Estimated by a model fitted to DFT

surrogate r2SCAN+rVV10 predicts that the cubic Pt (110)/orthorhombic BaAg2 (011) interface has a work of separation W_sep of 2.71 J/m2.

surrogate r2SCAN+rVV10 predicts that Pnma ZrPtGe(100) on Fm-3m BaO(100) (remark: this method failed a lab check: work of separation) has a work of separation W_sep of 2.12 J/m2.

surrogate r2SCAN+rVV10 gives Zn(0001) on WO3(−101) (monoclinic tungsten trioxide structure) (remark: this method failed a lab check: a work of adhesion's change between two substrates) a work of separation W_sep of 0.68 J/m2.

surrogate r2SCAN+rVV10 gives the tetragonal MoO2 (101)/rhombohedral InF3 (01-12) interface (remark: this method failed a lab check: work of separation) a work of separation W_sep of 1.82 J/m2.